- KTa0.5Nb0.5O3/NaNbO3 on KNbO3(001): an ML model of a dielectric-dependent hybrid + spin-orbit coupling (remark: this method failed a lab check) conduction band offset (NaNbO₃ relative to KTa₀.₅Nb₀.₅O₃) -0.04 eV